Surrogate-model predictions

| Crystal | Theory | Separation work [J m-2] |
|---|---|---|
| Ti3InN(110) (Pm-3m)/Nb(111) (Im-3m) | ML-estimated r2SCAN+rVV10 | 4.62 |
| HfSi(110) (Pnma)/SrNbO3(101) (Pnma) | ML-estimated r2SCAN+rVV10 | 1.88 |